Machine-learning estimates, not calculations

monoclinic zirconium dioxide in P2$_{1}$/c, Sr incorporated on the Zr sublattice next to the O self-interstitial
functional: ML-predicted HSE06 hybrid DFT
E$_{b}$ for (Sr$_\text{Zr}$-O$_\text{i}$)$^{0}$ from Sr$_\text{Zr}^{0}$ + O$_\text{i}^{0}$ (> 0 is attractive): 1.5 eV

gallium nitride, K incorporated on the Ga sublattice next to an interstitial Li atom
functional: ML-predicted HSE06 hybrid DFT
E$_{b}$ for (K$_\text{Ga}$-Li$_\text{i}$)$^{-1}$ from K$_\text{Ga}^{-2}$ + Li$_\text{i}^{+1}$ (> 0 is attractive): 1.33 eV

CuAu-I ordered InGaAs$_{2}$ in P$\bar{4}$m2, C incorporated on the As sublattice next to Ti incorporated on the In sublattice, ordered alloy
functional: ML-predicted HSE06 hybrid DFT
E$_{b}$ for (C$_\text{As}$-Ti$_\text{In}$)$^{0}$ from C$_\text{As}^{-1}$ + Ti$_\text{In}^{+1}$ (> 0 is attractive): 0.28 eV

3C-silicon carbide in F$\bar{4}$3m, B incorporated on the C sublattice next to an interstitial Co atom
functional: ML-estimated HSE06 hybrid DFT
E$_{b}$ for (B$_\text{C}$-Co$_\text{i}$)$^{0}$ from B$_\text{C}^{-1}$ + Co$_\text{i}^{+1}$ (> 0 is attractive): 1 eV

diamond cubic Si in Fd-3m, Pd on Si's site next to interstitial vanadium (V, which isn't a vacancy)
functional: surrogate HSE06 hybrid DFT
E$_{b}$ for Fermi energy at the valence band edge (> 0 is attractive): 0.46 eV

IGZO in P2/m, Na incorporated on the Zn sublattice next to Re incorporated on the In sublattice, ordered alloy
functional: ML-predicted HSE06 hybrid DFT
E$_{b}$ for (Na$_\text{Zn}$-Re$_\text{In}$)$^{+1}$ from Na$_\text{Zn}^{-1}$ + Re$_\text{In}^{+2}$ (> 0 is attractive): 0.75 eV

zinc-blende ZnS in F$\bar{4}$3m, Cd incorporated on the Zn sublattice next to Cl incorporated on the S sublattice
functional: estimated HSE06 hybrid DFT
E$_{b}$ for (Cd$_\text{Zn}$-Cl$_\text{S}$)$^{+1}$ from Cd$_\text{Zn}^{0}$ + Cl$_\text{S}^{+1}$ (> 0 is attractive): 0.16 eV

zinc selenide, As incorporated on the Se sublattice next to Be incorporated on the Zn sublattice
functional: estimated HSE06 hybrid DFT
E$_{b}$ for neutral pair from neutral constituents (> 0 is attractive): 0.2 eV

zirconium silicate in I4$_{1}$/amd, N incorporated on the O sublattice next to Te incorporated on the O sublattice
functional: ML-predicted HSE06 hybrid DFT
E$_{b}$ for Fermi energy at mid-gap (> 0 is attractive): 0.22 eV

indium phosphide, Sn incorporated on the In sublattice next to Ti incorporated on the In sublattice
functional: surrogate HSE06 hybrid DFT
E$_{b}$ for (Sn$_\text{In}$-Ti$_\text{In}$)$^{+2}$ from Sn$_\text{In}^{+1}$ + Ti$_\text{In}^{+1}$ (> 0 is attractive): -0.28 eV

bixbyite indium(III) oxide, Sr incorporated on the In sublattice next to Y incorporated on the In sublattice
functional: ML-HSE06 hybrid DFT
E$_{b}$ for Fermi energy at mid-gap (> 0 is attractive): 0 eV

HZO in Pc, F incorporated on the O sublattice next to the Zr self-interstitial, ordered alloy
functional: ML-estimated HSE06 hybrid DFT
E$_{b}$ for neutral pair from neutral constituents (> 0 is attractive): 0.76 eV